# Properties predicted by machine learning for real and hypothetical materials

[ML-r2SCAN+rVV10] monolayer α-In2Se3 (tetrahedral In down) on Rh(100): unrelaxed work of adhesion = 3.16 J/m2
[ML-r2SCAN] La3PdGe (space group Pmc21): modulus of elasticity in shear = 17.7 GPa